Neural-network predictions for materials that may not exist:

formula; symmetry; system; functional; remark; VBM depth below vacuum [eV]
CuGaMo2O8; #13; (100) surface plane; ML-r2SCAN; -; 5.32
CsTb2Ag3Se5; #63; (011) surface plane; ML-r²SCAN+rVV10; 4f levels left out; 4.70
Ca2CdCl5; #2; (001) surface plane; ML-r²SCAN+rVV10; -; 6.07
Na5Fe6O12; #2; (001) surface plane; ML-r²SCAN+U+rVV10; -; 3.53